amorphous Mo14Ge25Te26S35 (at.%) / ML-r²SCAN with HSE06's shift (remark: a learned potential made the glass; this method failed a lab check) / estimated Tauc gap: 1.1 eV
amorphous (HfO2)0.78(Ga2O3)0.22 / ML-r²SCAN with HSE06's shift (remark: a learned potential made the glass; this method failed a lab check) / estimated Tauc gap: 5.1 eV
amorphous Ti58P42 oxide / ML-r²SCAN with HSE06's shift (remark: a learned potential made the glass; this method failed a lab check) / estimated Tauc gap: 4.2 eV
amorphous Zn26P32Se30S12 (at.%) / ML-r²SCAN with HSE06's shift (remark: a learned potential made the glass; this method failed a lab check) / estimated Tauc gap: 2.0 eV